Surrogate-model predictions

| compound | functional | remark | work of separation [J/m²] |
|---|---|---|---|
| cubic HoTl(111)/cubic Au(111) interface | ML-predicted r²SCAN+rVV10 | - | 2.48 |
| I4/mmm TaNi2(112) on Fm-3m RbCl(100) | ML-predicted r²SCAN+rVV10 | this method failed a lab check: work of separation | 1.19 |
| P-6m2 NbN(10-11) on Pm-3m YbIn(110) | ML-predicted r²SCAN+rVV10 | - | 2.66 |
| orthorhombic PtGe(001)/rhombohedral B₁₃C₂(01-15) interface | ML-predicted r²SCAN+rVV10 | - | 2.28 |
| hexagonal AlTi₄N₃(0001)/orthorhombic Ta₃N₅(001) interface | ML-predicted r²SCAN+rVV10 | this method failed a lab check: work of separation | 4.83 |
| tetragonal NbAs(001)/orthorhombic Ni₂Si(101) interface | ML-predicted r²SCAN+rVV10 | - | 4.47 |
| hexagonal MoP(10-10)/monoclinic Nb₂Se₃(10-1) interface | ML-predicted r²SCAN+rVV10 | - | 0.59 |
| hexagonal Zr₂InN(10-10)/cubic Ni(100) interface | ML-predicted r²SCAN+rVV10 | - | 2.64 |
| P-3m1 MgBr2(0001) on F-43m BeTe(111)B | ML-predicted r²SCAN+rVV10 | - | 0.19 |
| cubic HoTl(110)/hexagonal LiO(11-20) interface | ML-predicted r²SCAN+rVV10 | this method failed a lab check: work of separation | 5.19 |
| P63/mmc Tc(0001) on P-6m2 MoP(10-10) | ML-predicted r²SCAN+rVV10 | - | 4.28 |
| tetragonal Pt₂Si(100)/orthorhombic YGe(001) interface | ML-predicted r²SCAN+rVV10 | - | 2.61 |
| Cr(110)/OsB₂(210) (ruthenium diboride structure) interface | ML-predicted r²SCAN+rVV10 | this method has passed no lab check, and failed one on pairs that react | 4.09 |
| rhombohedral MoB₂(10-11)/cubic RuAl(111) interface | ML-predicted r²SCAN+rVV10 | - | 5.02 |
| cubic TiC(100)/hexagonal Ru(0001) interface | ML-predicted r²SCAN+rVV10 | - | 3.76 |
| orthorhombic PdGe(111)/W(110) [Im-3m] interface | ML-predicted r²SCAN+rVV10 | - | 3.72 |
| cubic TiC(100)/tetragonal LuPO₄(110) interface | ML-predicted r²SCAN+rVV10 | this method failed a lab check: work of separation | 0.68 |
| tetragonal TiAl(101)/cubic LiI(111) interface | ML-predicted r²SCAN+rVV10 | this method failed a lab check: work of separation | 0.61 |
| Pm-3m CsAu(110) on F-43m BeS(110) | ML-predicted r²SCAN+rVV10 | - | 0.49 |
| tetragonal CdSnP₂(100)/cubic MgO(100) interface | ML-predicted r²SCAN+rVV10 | - | 0.29 |
| cubic Co₂MnGa(111)/trigonal BaMg₂As₂(0001) interface | ML-predicted r²SCAN+rVV10 | this method failed a lab check: work of separation | 2.06 |
| hexagonal Pd₂Si(0001)/cubic Nb(100) interface | ML-predicted r²SCAN+rVV10 | - | 4.28 |
| P63/mmc Sm(0001) on Cmcm YGe(010) | ML-predicted r²SCAN+rVV10 | - | 2.25 |
| P42/mnm CoGa3(111) on P63/mmc Zr2InN(0001) | ML-predicted r²SCAN+rVV10 | - | 3.65 |